Surrogate-model predictions

TaB(001) [Cmcm]/FeGa3(111) [P4_2/mnm] interface; ML-estimated r²SCAN+rVV10 (remark: this method failed a lab check: work of separation); W_sep: 3.42 J/m^2
NbN(10-10) [P-6m2]/CrSb(10-10) [P6_3/mmc] interface; ML-estimated r²SCAN+rVV10; W_sep: 1.56 J/m^2